| Compound | Functional | Remark | Static relative permittivity |
|---|---|---|---|
| melt-quenched amorphous Hf₄₄Se₂₃Zr₃₃ | ML-r2SCAN | a learned potential made the glass | 18.4 |
| melt-quenched amorphous B₀.₇₁P₀.₂₉O₁.₇₉ | ML-r2SCAN | a learned potential made the glass | 4.11 |
| amorphous Ta72Zr20Ba8 oxide | ML-r2SCAN | a learned potential made the glass | 19.2 |
| amorphous Ta90Nb7N3 oxide | ML-r2SCAN | a learned potential made the glass | 19.8 |